Machine-learning estimates, not calculations

| Compound | Symmetry | Case | Functional | Result |
|---|---|---|---|---|
| wurtzite gallium mononitride | P63mc | nearest-neighbor Cd_Ga–Zn_Ga pair | estimated HSE06 | E_bind for neutral defects (isolated defects minus complex) 0.36 eV |
| β-Si3N4 | P63/m | C on Si's site next to Y on Si's site | estimated HSE06 | E_bind for C_Si⁻ + Y_Si⁻ -> (C_Si-Y_Si)²⁻ (isolated defects minus complex) 0.77 eV |
| c-diindium trioxide | - | nearest-neighbor N_O–Na_i pair | ML-estimated HSE06 | E_bind for N_O⁺ + Na_i⁺ -> (N_O-Na_i)²⁺ (isolated defects minus complex) -0.15 eV |
| diamond (carbon) | - | nearest-neighbor Be_C–Ti_C pair | ML-predicted HSE06 | E_bind for Be_C⁰ + Ti_C⁺ -> (Be_C-Ti_C)⁺ (isolated defects minus complex) 4.71 eV |
| ZB gallium monoarsenide | - | nearest-neighbor K_i–K_i pair | surrogate HSE06 | E_bind for K_i⁺ + K_i⁺ -> (K_i-K_i)²⁺ (isolated defects minus complex) -0.25 eV |
| 4H-carborundum | - | nearest-neighbor Ga_C–C_i pair | estimated HSE06 | E_bind for neutral defects (isolated defects minus complex) 1.91 eV |
| germanium-I | - | nearest-neighbor Zn_Ge–Cu_i pair | ML-estimated HSE06 | E_bind for Fermi energy at the conduction band edge (isolated defects minus complex) 0.77 eV |
| wurtzite BeO | P63mc | Zn on Be's site next to interstitial Cu | surrogate HSE06 | E_bind for Zn_Be⁰ + Cu_i²⁺ -> (Zn_Be-Cu_i)²⁺ (isolated defects minus complex) 0.18 eV |